Machine-learning estimates, not calculations

{"compound": "cubic SiC2N4(100) on B1 sodium iodide (100)", "method": "ML-estimated r2SCAN+rVV10", "work of separation [J m⁻²]": 0.35}
{"compound": "cubic Sc3InN(100) on cubic potassium bromide (100)", "method": "ML-estimated r2SCAN+rVV10", "remark": "this method failed a lab check: work of separation", "work of separation [J m⁻²]": 0.68}
{"compound": "copper(111) in contact with Al-terminated titanium aluminum carbide 312 (0001) (312 MAX type)", "method": "ML-estimated r2SCAN+rVV10", "remark": "this method has passed no lab check, and failed one on pairs that react", "work of separation [J m⁻²]": 3.21}
{"compound": "orthorhombic ruthenium diboride (100) on bcc sodium(110)", "method": "ML-estimated r2SCAN+rVV10", "work of separation [J m⁻²]": 1.75}